compound, symmetry, system, functional, remark, result
CeCu₄Si₃, P4/mmm, (211)-oriented surface, an ML model of the study of adsorption in HSE06+D4 (starting from r²SCAN's structures), -, OH adsorption energy (HSE06+D4) -1.5 eV
amorphous Se56K23Na21 oxide, -, -, ML-r²SCAN with HSE06's shift, a learned potential made the glass; this method failed a lab check, predicted optical band gap Eg from the Tauc plot 4.5 eV
PtZrCr, Pnma, (001)-oriented surface, an ML model of the study of adsorption in HSE06 (starting from r²SCAN's structures), -, E_ads of OH (HSE06) -1.8 eV
"Co2Si on Si(001), with segregated W", -, -, ML-r²SCAN with HSE06 band edges, this method failed a lab check, Schottky barrier height for electrons 0.6 eV
orthorhombic PdSe₂(001) deposited on orthorhombic Ag₂GeS₃(100), -, -, ML-r²SCAN+rVV10 with HSE06 band edges, -, VBO (PdSe₂ relative to Ag₂GeS₃) 0.9 eV
Al₀.₇₅Ga₀.₂₅As₀.₆₂₅Sb₀.₃₇₅/InAlP (In content 81.25%) heterostructure (substrate: InP(001)), -, -, ML-HSE06 + SOC, this method failed a lab check, CBO (In₀.₈₁₂₅Al₀.₁₈₇₅P relative to Al₀.₇₅Ga₀.₂₅As₀.₆₂₅Sb₀.₃₇₅) -0.4 eV
PtCoO₂–ZnSe(001) interface, -, -, ML-r²SCAN, -, interfacial energy per unit area (γ_int) -1.2 J/m²
PbZrS₃, R3̄, -, ML-r²SCAN and r²SCAN+rVV10, -, electronic contribution to the dielectric constant 9
ZrZn₂–β-Ga₂O₃(001) interface, -, -, ML-r²SCAN with HSE06 band edges, this method failed a lab check, Schottky barrier height for electrons 0.0 eV
Hg₀.₂₅Cd₀.₅₆₂₅Mg₀.₁₈₇₅Te/ZnCdTe (Zn content 43.75%) heterostructure (substrate: CdTe(001)), -, -, ML-HSE06 + SOC, this method failed a lab check, CBO (Zn₀.₄₃₇₅Cd₀.₅₆₂₅Te relative to Hg₀.₂₅Cd₀.₅₆₂₅Mg₀.₁₈₇₅Te) 0.3 eV
Mg₃Si₇As₁₅P, Pbam, arsenic vacancy (V_As), ML-r²SCAN+rVV10 with HSE06 band edges, further charges may be stable, (0/+) donor level above the valence band 0.4 eV
Ti₅TaO₃, P31m, (0001)-oriented surface, ML-r²SCAN, -, γ_surf 1.6 J/m²
NiAl(110) on BaO-ended BaSnO3(001) (cubic perovskite structure), -, -, ML-r²SCAN+rVV10 with HSE06 band edges, -, Schottky barrier height for electrons -0.5 eV
manganese(IV) fluoride (MnF₄), Fdd2, native fluorine interstitial (Fᵢ), ML-HSE, further charges may be stable, (−/0) acceptor level above the valence band 2.6 eV
"amorphous Mg–Si–B alloy (86 at.% Mg, 7 at.% Si and 7 at.% B)", -, -, ML-r²SCAN, a learned potential made the glass, ΔEf 0.1 eV atom⁻¹
Y7Al2AgTe14, P-3m1, -, ML-r²SCAN, -, predicted band gap 0.9 eV